Estimated by a model fitted to DFT

P4$_2$/n Zr$_3$Si(100)/Pm-3n Mo$_3$Si(100) stack by ML-estimated r²SCAN+rVV10 → ideal work of separation (W$_{sep}$) 3.99 J m-2
P6$_3$/mmc Zr$_2$InN(10-10)/P6$_3$/mmc Mg(10-11) stack by ML-estimated r²SCAN+rVV10 → ideal work of separation (W$_{sep}$) 1.3 J m-2
P6$_3$/mmc SrAgP(10-10)/R-3m RbErS$_2$(10-14) stack by ML-estimated r²SCAN+rVV10 → ideal work of separation (W$_{sep}$) 0.68 J m-2
Pm-3m ScAl$_3$(111)/Fddd TiSi$_2$(001) stack by ML-estimated r²SCAN+rVV10 → ideal work of separation (W$_{sep}$) 2.94 J m-2
Cmcm ScGe(001)/Fm-3m Ag(111) stack by ML-estimated r²SCAN+rVV10 → ideal work of separation (W$_{sep}$) 1.76 J m-2
Pnma PdGe(111)/P-3m1 Ta$_2$C(0001) stack by ML-estimated r²SCAN+rVV10 → ideal work of separation (W$_{sep}$) 4.1 J m-2
P63/mmc Zr(10-10) on Fm-3m Pd(111) by ML-estimated r²SCAN+rVV10 → ideal work of separation (W$_{sep}$) 5.04 J m-2
Fddd SrN6(001) on Pm-3m BaSnO3(100) by ML-estimated r²SCAN+rVV10 → ideal work of separation (W$_{sep}$) 0.62 J m-2
Fm-3m Pd(100)/P-31c Ti$_6$O(0001) stack by ML-estimated r²SCAN+rVV10 → ideal work of separation (W$_{sep}$) 5.7 J m-2
Co(0001)–Hf-terminated HfB$_2$(0001) interface by ML-estimated r²SCAN+rVV10 (remark: this method has passed no lab check, and failed one on pairs that react) → separation work 5.18 J m-2
Bi(0001) on MgB2(10−11) (aluminium diboride structure) by ML-estimated r²SCAN+rVV10 (remark: this method has passed no lab check, and failed one on pairs that react) → separation work 0.93 J m-2
Pt3Sn(111) on LiCl(001) (rock salt structure) by ML-estimated r²SCAN+rVV10 (remark: this method failed a lab check: a work of adhesion's change between two substrates) → separation work 0.41 J m-2
Fm-3m ZrO$_2$(110)/Fmmm Cs$_2$P$_3$(100) stack by ML-estimated r²SCAN+rVV10 → ideal work of separation (W$_{sep}$) 0.52 J m-2
P4/mbm Ta$_3$B$_2$(111)/Pnma Co$_2$Si(101) stack by ML-estimated r²SCAN+rVV10 → ideal work of separation (W$_{sep}$) 5.44 J m-2
P63/mmc TaS2(0001) on I4/mmm Ba2ZnN2(110) by ML-estimated r²SCAN+rVV10 (remark: this method failed a lab check: work of separation) → ideal work of separation (W$_{sep}$) 0.99 J m-2
Cmcm ZrSi2(010) on Fm-3m Th(100) by ML-estimated r²SCAN+rVV10 → ideal work of separation (W$_{sep}$) 3.6 J m-2
P-3m1 Er$_2$O$_2$Se(0001)/Fm-3m BaS(100) stack by ML-estimated r²SCAN+rVV10 → ideal work of separation (W$_{sep}$) 0.52 J m-2
CuZn(110)–RuSi(110) interface by ML-estimated r²SCAN+rVV10 (remark: this method has passed no lab check, and failed one on pairs that react) → separation work 3.05 J m-2
P-3m1 Ba$_5$Nb$_4$O$_{15}$(0001)/P3$_1$21 GeO$_2$(10-10) stack by ML-estimated r²SCAN+rVV10 → ideal work of separation (W$_{sep}$) 0.95 J m-2
Fm-3m Cu(100) on P-4m2 Si3Ge(110) [diamond structure (100)] by ML-estimated r²SCAN+rVV10 (remark: this method failed a lab check: work of separation) → ideal work of separation (W$_{sep}$) 2.8 J m-2
Fm-3m YB$_{12}$(100)/Pm-3m TiIr$_3$(100) stack by ML-estimated r²SCAN+rVV10 → ideal work of separation (W$_{sep}$) 5.94 J m-2
Pm-3m Na$_3$OCl(100)/Fd-3m Ge(100) stack by ML-estimated r²SCAN+rVV10 → ideal work of separation (W$_{sep}$) 1.39 J m-2
Ca(001)–B-terminated MoB$_2$(0001) interface by ML-estimated r²SCAN+rVV10 (remark: this method has passed no lab check, and failed one on pairs that react) → separation work 2.96 J m-2
P6$_3$/mmc Ti$_2$GaC(0001)/P6$_3$mc GaN(0001)B stack by ML-estimated r²SCAN+rVV10 (remark: this method failed a lab check: work of separation) → ideal work of separation (W$_{sep}$) 4.74 J m-2
Pm-3m PaIr$_3$(110)/Fd-3m Ge(100) stack by ML-estimated r²SCAN+rVV10 (remark: this method failed a lab check: work of separation) → ideal work of separation (W$_{sep}$) 3.96 J m-2
P4/nmm ZrS(001) on Fm-3m RbBr(100) by ML-estimated r²SCAN+rVV10 (remark: this method failed a lab check: work of separation) → ideal work of separation (W$_{sep}$) 0.32 J m-2
K(110)–B-terminated YB$_2$(0001) interface by ML-estimated r²SCAN+rVV10 (remark: this method has passed no lab check, and failed one on pairs that react) → separation work 1.93 J m-2
Fm-3m LiBr(100) on Fm-3m Mg2Sn(110) by ML-estimated r²SCAN+rVV10 → ideal work of separation (W$_{sep}$) 0.34 J m-2
R-3m KErS$_2$(0001)/R-3m RbDyO$_2$(10-14) stack by ML-estimated r²SCAN+rVV10 → ideal work of separation (W$_{sep}$) 0.47 J m-2
I4/mmm VNi$_3$(101)/P6$_3$/mmc MoSe$_2$(0001) stack by ML-estimated r²SCAN+rVV10 (remark: this method failed a lab check: work of separation) → ideal work of separation (W$_{sep}$) 1.69 J m-2
Pm-3m TbMg(100)/P2$_1$/m PbTi$_3$O$_7$(001) stack by ML-estimated r²SCAN+rVV10 (remark: this method failed a lab check: work of separation) → ideal work of separation (W$_{sep}$) 3.51 J m-2
Im-3m Ta(100) on P6/mmm ZrB2(11-20) by ML-estimated r²SCAN+rVV10 → ideal work of separation (W$_{sep}$) 4.48 J m-2